Rough figures, taken from calculations and perturbed at random

{"compound": "elemental silicon", "system": "C_Si-C_i associate", "method": "approximate HSE", "binding energy (positive if they attract) (Fermi level at the conduction band's bottom) [eV]": 1.26}
{"compound": "4H-carborundum", "space_group": "P63mc, #186", "system": "Be_Si-P_Si associate", "method": "approximate HSE", "binding energy (positive if they attract) (Be_Si(-2) + P_Si(+1) → Be_Si–P_Si(-1)) [eV]": 0.98}
{"compound": "aluminium nitride", "system": "S_N-Zr_Al associate", "method": "approximate HSE", "binding energy (positive if they attract) (S_N(+1) + Zr_Al(+1) → S_N–Zr_Al(+2)) [eV]": -0.18}
{"compound": "HfO2", "space_group": "Pca21", "system": "Mg on Hf's site next to Ta on Hf's site", "method": "approximate HSE", "remark": "some electrons of Mg_Hf–Ta_Hf(-6) may be the host's own; Mg_Hf–Ta_Hf(-6) may not be converged; some electrons of Ta_Hf(-4) may be the host's own", "binding energy (positive if they attract) (Mg_Hf(-2) + Ta_Hf(-4) → Mg_Hf–Ta_Hf(-6)) [eV]": -0.8}
{"compound": "gallium monoarsenide", "system": "Be_Ga-C_As associate", "method": "approximate HSE", "binding energy (positive if they attract) (Fermi level at the conduction band's bottom) [eV]": -0.65}
{"compound": "α-aluminium oxide", "system": "F_O-Ge_Al associate", "method": "approximate HSE", "binding energy (positive if they attract) (between neutral defects) [eV]": 4.3}
{"compound": "β-Ga2O3", "space_group": "C2/m", "system": "In on Ga's site next to Zr on Ga's site", "method": "approximate HSE", "binding energy (positive if they attract) (In_Ga(0) + Zr_Ga(+1) → In_Ga–Zr_Ga(+1)) [eV]": -0.28}
{"compound": "hexagonal La2O3", "space_group": "P-3m1", "system": "Ge on La's site next to Hf on La's site", "method": "approximate HSE", "remark": "the host may rearrange around Ge_La–Hf_La(0); a level of Hf_La(0) may be missing", "binding energy (positive if they attract) (between neutral defects) [eV]": 2.57}
{"compound": "wurtzite GaN", "space_group": "P63mc", "system": "O on N's site next to a vacancy of N", "method": "approximate HSE", "binding energy (positive if they attract) (between neutral defects) [eV]": 0.61}
{"compound": "HfZrO4", "space_group": "Pc", "system": "vacancy of O next to a vacancy of Zr, an ordered alloy", "method": "approximate HSE", "remark": "v_Zr can rearrange into a lower defect", "binding energy (positive if they attract) (v_O(+2) + v_Zr(-4) → v_O–v_Zr(-2)) [eV]": 3.39}